Learned estimates of DFT results.

Compound  Space group  Method  Result
Br12 K1 O3 Rb2 V3  No. 5  ML-r2SCAN + SOC  r2SCAN gap with the coupling 1.1 eV
Ba4 Hg1 Mg1 S4 Te2  No. 7  ML-r²SCAN  r2SCAN gap without the coupling 1.6 eV